Estimated by a model fitted to DFT

Q: What does surrogate r²SCAN+rVV10 give for an I4/mcm pentatungsten trisilicide (100)/Pmmn TaNi$_{3}$ (010) stack?
A: The interface separation energy is 4.27 J m⁻².

Q: What does surrogate r²SCAN+rVV10 give for P63/mmc Ru(0001) on I4/mmm CaO2(001) (remark: this method failed a lab check: work of separation)?
A: The interface separation energy is 4.93 J m⁻².

Task: estimate the surrogate r²SCAN+rVV10 result for a Fd$\bar{3}$m LuIr$_{2}$ (111)/R$\bar{3}$m SmSI (0001) stack (remark: this method failed a lab check: work of separation).
Answer: interface separation energy 0.85 J m⁻²

Task: estimate the surrogate r²SCAN+rVV10 result for Pnma Ir2Si(001) on Pm-3m SrTl(100).
Answer: interface separation energy 2.76 J m⁻²

Task: estimate the surrogate r²SCAN+rVV10 result for the interface between Al$_{3}$Sc (111) and O-terminated PtCoO$_{2}$ (0001) (remark: this method has passed no lab check, and failed one on pairs that react).
Answer: work of interfacial separation per unit area 4.34 J m⁻²

Q: What does surrogate r²SCAN+rVV10 give for a Fm$\bar{3}$m neodymium monoselenide (100)/F$\bar{4}$3m NbRuSb (110) stack (remark: this method failed a lab check: work of separation)?
A: The interface separation energy is 1.89 J m⁻².

Q: What does surrogate r²SCAN+rVV10 give for an I4/mcm ditantalum silicide (101)/P6$_{3}$/mmc Pt$_{2}$Si$_{3}$ (10$\bar{1}$0) stack?
A: The interface separation energy is 3.33 J m⁻².

Task: estimate the surrogate r²SCAN+rVV10 result for Pm-3m HoMg(110) on Fm-3m Rb2O(110) (remark: this method failed a lab check: work of separation).
Answer: interface separation energy 1.26 J m⁻²

Q: What does surrogate r²SCAN+rVV10 give for a Pm$\bar{3}$m MgAu (110)/Fm$\bar{3}$m dysprosium dihydride (111) stack?
A: The interface separation energy is 1.45 J m⁻².

Q: What does surrogate r²SCAN+rVV10 give for P63/mmc NiAs(10-10) on Pmc21 ScAlN2(110) [wurtzite (10-10)] (remark: this method failed a lab check: work of separation)?
A: The interface separation energy is 1.27 J m⁻².

Task: estimate the surrogate r²SCAN+rVV10 result for R-3c AlF3(10-14) on Fm-3m NaCl(110).
Answer: interface separation energy 0.74 J m⁻²

Task: estimate the surrogate r²SCAN+rVV10 result for Fm-3m MgO(100) on P63/mmc LiO(10-10).
Answer: interface separation energy 1.01 J m⁻²

Task: estimate the surrogate r²SCAN+rVV10 result for I41/amd Mo2N(101) on P4/nmm LaCuOSe(100) (remark: this method failed a lab check: work of separation).
Answer: interface separation energy 2.9 J m⁻²

Task: estimate the surrogate r²SCAN+rVV10 result for the interface between osmium (0001) and anatase-structured titanium dioxide (001) (remark: this method failed a lab check: a work of adhesion's change between two substrates).
Answer: work of interfacial separation per unit area 1.55 J m⁻²

Task: estimate the surrogate r²SCAN+rVV10 result for a Fm$\bar{3}$m cobalt (110)/Fm$\bar{3}$m holmium monosulfide (100) stack.
Answer: interface separation energy 2.15 J m⁻²

Task: estimate the surrogate r²SCAN+rVV10 result for Fm-3m Pd(110) on I-42d CuGaS2(101) (remark: this method failed a lab check: work of separation).
Answer: interface separation energy 2.16 J m⁻²

Q: What does surrogate r²SCAN+rVV10 give for a P6$_{3}$/mmc cadmium (10$\bar{1}$1)/Pbca zinc monoantimonide (001) stack (remark: this method failed a lab check: work of separation)?
A: The interface separation energy is 0.88 J m⁻².

Task: estimate the surrogate r²SCAN+rVV10 result for a P4/n strontium bromide (001)/R$\bar{3}$c gallium oxide (01$\bar{1}$2) stack.
Answer: interface separation energy 0.68 J m⁻²

Task: estimate the surrogate r²SCAN+rVV10 result for a Pm$\bar{3}$m NdZn (100)/P2$_{1}$2$_{1}$2 Pd$_{7}$Se$_{4}$ (010) stack.
Answer: interface separation energy 3.33 J m⁻²

Task: estimate the surrogate r²SCAN+rVV10 result for a F$\bar{4}$3m cadmium selenide (110)/I4/mmm Ba$_{2}$ZrO$_{4}$ (110) stack.
Answer: interface separation energy 0.63 J m⁻²

Q: What does surrogate r²SCAN+rVV10 give for the interface between ruthenium (0001) and vanadium disilicide (0001) (remark: this method has passed no lab check, and failed one on pairs that react)?
A: The work of interfacial separation per unit area is 5.35 J m⁻².

Task: estimate the surrogate r²SCAN+rVV10 result for a Pbcn rhodium(III) oxide (100)/P4/nmm tungsten trioxide (001) stack.
Answer: interface separation energy 1.06 J m⁻²

Q: What does surrogate r²SCAN+rVV10 give for Pm-3m AuZn(100) on Ccce AuSn4(110)?
A: The interface separation energy is 1.51 J m⁻².

Task: estimate the surrogate r²SCAN+rVV10 result for a Pbam calcium orthostannate (101)/Pm$\bar{3}$m thallium bromide (110) stack.
Answer: interface separation energy 0.73 J m⁻²

Q: What does surrogate r²SCAN+rVV10 give for I4/mmm TiAl3(001) on Pm-3m RuAl(100)?
A: The interface separation energy is 5.69 J m⁻².

Task: estimate the surrogate r²SCAN+rVV10 result for Pnma CoB(001) on P42/mnm MoO2(001).
Answer: interface separation energy 2.58 J m⁻²

Task: estimate the surrogate r²SCAN+rVV10 result for Pnma Cr3C(001) on Pbam Pb3O4(100) (remark: this method failed a lab check: work of separation).
Answer: interface separation energy 3.68 J m⁻²

Task: estimate the surrogate r²SCAN+rVV10 result for P63/mmc LiO(11-20) on Fd-3m MgSc2S4(110).
Answer: interface separation energy 1.17 J m⁻²

Q: What does surrogate r²SCAN+rVV10 give for a Pm$\bar{3}$m SrHg (111)/Fm$\bar{3}$m palladium (110) stack?
A: The interface separation energy is 2.88 J m⁻².

Task: estimate the surrogate r²SCAN+rVV10 result for a Fm$\bar{3}$m zirconium nitride (100)/P6/mmm NbAu$_{2}$ (10$\bar{1}$0) stack.
Answer: interface separation energy 2.68 J m⁻²

Task: estimate the surrogate r²SCAN+rVV10 result for the interface between Cu$_{3}$Au (111) and potassium chloride (001) (remark: this method failed a lab check: a work of adhesion's change between two substrates).
Answer: work of interfacial separation per unit area 0.39 J m⁻²

Task: estimate the surrogate r²SCAN+rVV10 result for a C2/m Ni$_{3}$Sn$_{4}$ (001)/Immm cesium peroxide (010) stack (remark: this method failed a lab check: work of separation).
Answer: interface separation energy 0.63 J m⁻²